Values estimated by a neural network for known or invented materials (not calculations)

Formula, Symmetry, Functional, Volume [Å³ per atom]
Sc3Pt2In3, P-62m, ML-r²SCAN, 20.3